Predictions of a model fitted to DFT for materials that may not exist (not simulated directly):

With ML-r²SCAN+rVV10, we obtain for Hf₁₀Sb₆₁Te₁₃Se₁₆ glass (at.%) (remark: a learned potential made the glass) an elastic modulus (E) of 31.5 GPa.

Calculations on amorphous Pb77Sn13Au10 oxide with ML-r²SCAN+rVV10 (remark: a learned potential made the glass) yield an elastic modulus (E) of 34.1 GPa.

With ML-r²SCAN+rVV10, we obtain for TiO₂–La₂O₃ glass (84.4 mol% TiO₂, 15.6 mol% La₂O₃) (remark: a learned potential made the glass) an elastic modulus (E) of 108 GPa.

Calculations on TeO₂–ZrO₂–Al₂O₃ glass (65.3 mol% TeO₂, 31.1 mol% ZrO₂, 3.6 mol% Al₂O₃) with ML-r²SCAN+rVV10 (remark: a learned potential made the glass) yield an elastic modulus (E) of 58 GPa.

With ML-r²SCAN+rVV10, we obtain for In₂O₃–MgO–SnO₂–ZnO glass (43.9 mol% In₂O₃, 24.5 mol% MgO, 21.6 mol% SnO₂, 10.1 mol% ZnO) (remark: a learned potential made the glass) an elastic modulus (E) of 114 GPa.

Calculations on Ge₃₁As₂₀Sb₁₅S₃₄ glass (at.%) with ML-r²SCAN+rVV10 (remark: a learned potential made the glass) yield an elastic modulus (E) of 33.8 GPa.

With ML-r²SCAN+rVV10, we obtain for amorphous As5Ge4Se91 (remark: a learned potential made the glass) an elastic modulus (E) of 11.9 GPa.

With ML-r²SCAN+rVV10, we obtain for Ga₂₉Zr₂₇Te₄₄ glass (at.%) (remark: a learned potential made the glass) an elastic modulus (E) of 47.1 GPa.

With ML-r²SCAN+rVV10, we obtain for amorphous Ca85N15 at 2.139 g/cm³ (remark: a learned potential made the glass) an elastic modulus (E) of 25.9 GPa.

Calculations on Nb₅₇Mo₂₅Fe₁₈ glass (at.%) with ML-r²SCAN (remark: a learned potential made the glass; the modulus is about 15% above a fully relaxed glass's) yield an elastic modulus (E) of 121 GPa.

Calculations on amorphous Si85Sr9Al6 oxide with ML-r²SCAN+rVV10 (remark: a learned potential made the glass) yield an elastic modulus (E) of 66 GPa.

Calculations on amorphous Ge31Ga57S12 with ML-r²SCAN+rVV10 (remark: a learned potential made the glass) yield an elastic modulus (E) of 81 GPa.

With ML-r²SCAN+rVV10, we obtain for GeO₂–MgO–Al₂O₃ glass (82.1 mol% GeO₂, 12.6 mol% MgO, 5.3 mol% Al₂O₃) (remark: a learned potential made the glass) an elastic modulus (E) of 63 GPa.

Calculations on Ga₅₁W₄₃B₆ glass (at.%) with ML-r²SCAN (remark: a learned potential made the glass; the modulus is about 15% above a fully relaxed glass's) yield an elastic modulus (E) of 139 GPa.

Calculations on Ta₂O₅–WO₃ glass (88.7 mol% Ta₂O₅, 11.3 mol% WO₃) with ML-r²SCAN+rVV10 (remark: a learned potential made the glass) yield an elastic modulus (E) of 87 GPa.

With ML-r²SCAN+rVV10, we obtain for Ta₀.₉₂La₀.₀₈O₁.₁₆N₀.₈₄ glass (remark: a learned potential made the glass) an elastic modulus (E) of 131 GPa.

Calculations on TiO₂–P₂O₅–GeO₂–SnO₂ glass (80 mol% TiO₂, 5.3 mol% P₂O₅, 8.4 mol% GeO₂, 6.3 mol% SnO₂) with ML-r²SCAN+rVV10 (remark: a learned potential made the glass) yield an elastic modulus (E) of 102 GPa.

With ML-r²SCAN+rVV10, we obtain for ZnO–SiO₂–In₂O₃–Al₂O₃ glass (47.9 mol% ZnO, 29.4 mol% SiO₂, 11.7 mol% In₂O₃, 11 mol% Al₂O₃) (remark: a learned potential made the glass) an elastic modulus (E) of 94 GPa.

Calculations on amorphous Ta53Si27Ti13Fe7 oxide with ML-r²SCAN+rVV10 (remark: a learned potential made the glass) yield an elastic modulus (E) of 82 GPa.

With ML-r²SCAN+rVV10, we obtain for C₃₇H₅₀Si₁₃ glass (1.929 g/cc) (remark: a learned potential made the glass) an elastic modulus (E) of 98 GPa.

With ML-r²SCAN+rVV10, we obtain for WO₃–SiO₂–Nb₂O₅ glass (66.7 mol% WO₃, 29.2 mol% SiO₂, 4.2 mol% Nb₂O₅) (remark: a learned potential made the glass) an elastic modulus (E) of 40.8 GPa.

With ML-r²SCAN+rVV10, we obtain for Ti₃₄Sb₂₆P₁₄Te₂₆ glass (at.%) (remark: a learned potential made the glass) an elastic modulus (E) of 48.0 GPa.

Calculations on Hf₀.₄La₀.₃₃Sc₀.₂₇O₁.₅₃N₀.₁₁ glass with ML-r²SCAN+rVV10 (remark: a learned potential made the glass) yield an elastic modulus (E) of 114 GPa.

Calculations on W₈₂B₁₈ glass (at.%) with ML-r²SCAN (remark: a learned potential made the glass; the modulus is about 15% above a fully relaxed glass's) yield an elastic modulus (E) of 254 GPa.